At the ML-r²SCAN+rVV10 and r²SCAN level, orthorhombic ordered ZnTe₀.₅S₀.₅ (Fmm2) shows a maximum thickness-mode electromechanical coupling coefficient k_t² of 0.05 %. According to ML-r²SCAN, orthorhombic Hg₄In₂Sb₂Sc₂Ti (Amm2) has a R at λ = 650 nm of 59.3 %. According to ML-r²SCAN, triclinic AlCr₄S₁₈Sc₄U (P1) has a predicted electronic band gap Eg with SOC included of 0.10 eV. According to ML-r²SCAN, LiFeGe (F-43m) has a visible light transmission (VLT) through a 10 nm film of 32.3 %. According to ML-r²SCAN, orthorhombic CuGa₃V₁₂ (Pmmm) has an elastic constant C12 of 99 GPa. According to ML-r²SCAN+rVV10 shifted to the HSE06 gap, monoclinic C₄H₈Hg₂CuLa₂O₄ (C2/c) has a 589 nm absorption coefficient due to k-conserving transitions of 0.0 per μm. At the ML-r²SCAN+rVV10 level, tetragonal GaOsReTa₂ (I4mm) shows a net magnetization of 0.000 μ_B/atom. According to ML-PBEsol, orthorhombic AgAsPdRu (Cmmm) has a Young's modulus E of 121 GPa. At the ML-r²SCAN shifted to the HSE06 gap + spin-orbit coupling level, tetragonal B₄Fr₄O₁₈PbU₃ (P-42₁m) shows a predicted absorption edge offset above Eg of 0.211 eV. According to ML-r²SCAN, PaMg3Pt (Pm-3m) has a mean acoustic wave velocity of 2.37 km/s. According to ML-r²SCAN, rhombohedral AlIn₂O₂ (R-3m) has a N(EF) of 0.143 per eV per atom. At the ML-r²SCAN with HSE06 band edges level, Ta2Ni on ZnS(001) (remark: this method failed a lab check) shows a Schottky barrier Φp of 2.17 eV. According to ML-r²SCAN, rhombohedral HNi₃P (R-3c) has an atomic volume of 9.58 Å3/atom. According to ML-r²SCAN + spin-orbit coupling, monoclinic Al₄O₁₅Sr₆Y₂ (P2/c) has an Eg (r2SCAN+SOC) of 4.86 eV. According to ML-r²SCAN, monoclinic C₃TaV₅ (C2/m) has a volume-specific absorption cross-section σ_abs/V of a small sphere in H₂O (700–1350 nm) of 5.01 μm²/μm³. At the ML-r²SCAN level, tetragonal AuMg₄Sr₅ (P4/mmm) shows a CIELAB lightness of 78.7.